Output of a DFT surrogate for materials that may not exist (not simulated directly)

1. Na$_2$Se (sodium selenide) (space group Fm$\bar{3}$m, #225), (221) slab: ML-r²SCAN+rVV10 surface energy σ 0.40 J/m²
2. a-SiO$_2$–Mg$_3$Au interface: ML-r²SCAN (remark: a learned potential made the glass; this method failed a lab check) effective work function (EWF) 3.37 eV
3. Ni$_3$SnO (space group Pm$\bar{3}$m, #221), migration of the oxygen vacancy, ion charge: -2, path: the easiest: ML-r²SCAN on a learned potential's paths activation energy for migration 1.63 eV
4. NiSi$_2$O$_5$ (space group P$\bar{1}$, #2), migration of the nickel vacancy, ion charge: 2, path: the easiest: ML-HSE06 on a learned potential's paths activation energy for migration 1.69 eV
5. Ba$_2$NaLi$_3$Mg$_6$Ag$_4$N$_8$ (space group P1, #1), H$_\text{i}$ defect: an ML model of the study of a defect (r²SCAN+rVV10, against HSE06's band edges) (remark: further charges may be stable) ΔH$_f$ of the defect at E$_F$ = E$_{VBM}$ + E$_g$/2 in its most favorable growth limit 0.69 eV
6. ScIr$_2$ on a silicon(001) substrate: ML-r²SCAN with HSE06 band edges (remark: this method failed a lab check) n-type Schottky barrier height 0.48 eV
7. I4/mmm VNi3(001) on P63/mmc YSF(0001): ML-r²SCAN+rVV10 (remark: this method failed a lab check) work of separation (WoS) 1.28 J/m²
8. bismuth(0001)/iridium oxide (110) (rutile structure): ML-r²SCAN+rVV10 (remark: this method failed a lab check) interfacial cleavage energy 1.58 J/m²